H2Ni3O10SrV2 (No. 166) by ML-HSE06 => electronic dielectric constant 3.82
dicalcium nitride contact on silicon(110) by ML-r2SCAN => interface energy E_int 0.10 J m⁻²
NiMg2Au2Sn2 intermetallic (No. 166) by ML-r2SCAN => shear modulus of elasticity 31.9 GPa
La3Sm3Lu2O12 (P-1) by ML-HSE06 (remark: 4f levels left out) => predicted VBM–CBM gap 5.63 eV
BFMgO2 (No. 29) by ML-r2SCAN+rVV10 (remark: without LO-TO splitting) => top zone-centre optical mode 1465 cm^-1
Ag2CsHfRbSe4 (No. 3) by ML-r2SCAN+rVV10 => bulk modulus B 23.3 GPa
amorphous Zn42V32Ge14Si12 oxide by ML-r2SCAN (remark: a learned potential made the glass) => low-frequency dielectric constant 11.9
AuGaSnS4 (gold gallium tin sulfide) (No. 82) by ML-r2SCANh => electronic dielectric constant 6.47
bcc vanadium(110) grown on cubic scandium arsenide (100) by ML-r2SCAN+rVV10 (remark: this method failed a lab check) => interfacial work of separation 2.96 J m⁻²
AgScSe2 (P-3m1), interstitial H, in the growth that favours it most by ML-r2SCAN with HSE06 band edges (remark: further charges may be stable) => ΔHf (EF = E_VBM + Eg/2) 1.96 eV
ZrMo2 contact on aluminum arsenide (001) by ML-r2SCAN with HSE06 band edges (remark: this method failed a lab check) => Schottky barrier Φn 0.69 eV
B0.41Ge0.33Ti0.26Ox glass by ML-r2SCAN with HSE06's shift (remark: a learned potential made the glass; this method failed a lab check) => predicted optical band gap (Tauc) 4.73 eV
C14H32MgN10O16 (No. 2), at T = 300 K by ML-r2SCAN => isotopically pure lattice thermal conductivity 1.65 W/m·K
rhenium diboride (11−20)/iridium(001) interface by ML-r2SCAN+rVV10 (remark: this method failed a lab check) => interfacial work of separation 5.91 J m⁻²
CsNbWN4 (R-3m), (01-12) surface by ML-r2SCAN+rVV10 => ionisation energy 4.40 eV
Zr–Te glass (37 at.% Zr and 63 at.% Te) by ML-r2SCAN+rVV10 (remark: a learned potential made the glass) => formation energy relative to the pure elements -0.67 eV per atom
ML germanium monosulfide supported on palladium ditelluride by ML-r2SCAN+rVV10 => unrelaxed work of adhesion 0.34 J m⁻²
Al2BiSb (aluminum bismuth antimonide) (No. 122), Mg_Al by ML-r2SCAN+rVV10 with HSE06 band edges (remark: further charges may be stable) => trap level Et − Ev (0/-) 0.02 eV
K6Be4O(CO3)6 (R-3) by ML-HSE06 => predicted VBM–CBM gap 6.56 eV
La6Y9Ho5O30 (lanthanum yttrium holmium oxide) (No. 3) by ML-HSE06 => electronic dielectric constant 3.71
La3Zr/a-HfO2 by ML-r2SCAN (remark: a learned potential made the glass) => unrelaxed W_sep 3.18 J m⁻²
HfTiN2 (hafnium titanium nitride) (No. 166), (10-11) face by ML-r2SCAN => O adsorption energy (r2SCAN) -2.28 eV
Te0.58W0.25B0.17Ox glass by ML-r2SCAN+rVV10 (remark: a learned potential made the glass) => Young's modulus 46.2 GPa
Sc2TiIr5B2 (P4/mbm) by ML-r2SCAN => predicted VBM–CBM gap 0.00 eV
B6Ba6O18SrZr (No. 148), Nb_Zr by ML-r2SCAN with HSE06 band edges (remark: further charges may be stable) => trap level Et − Ev (+/0) 3.30 eV
FeSnF6 (iron tin fluoride) (No. 148), (0001) face, from the bulk band edges by ML-HSE06 => ionisation energy 7.50 eV
CaRhO3 (calcium rhodium oxide) (No. 182), (0001) face by ML-r2SCAN => surface formation energy 0.98 J m⁻²
lithium niobate (11−20)/indium(101) interface by ML-r2SCAN+rVV10 (remark: this method failed a lab check) => interfacial work of separation 0.46 J m⁻²
amorphous Sn61Zn18Ga12Sr9 oxide by ML-r2SCAN+rVV10 (remark: a learned potential made the glass) => Young's modulus 114 GPa
CoLiS6ScTa (No. 14) by ML-r2SCAN+rVV10 (remark: without LO-TO splitting) => top zone-centre optical mode 421 cm^-1
Al0.55Mg0.25Si0.14Ti0.06Ox glass by ML-r2SCAN (remark: a learned potential made the glass) => energy of formation (E_form) -3.05 eV per atom
Cu3O2Se (No. 62) by ML-optB86b-vdW => predicted VBM–CBM gap 0.00 eV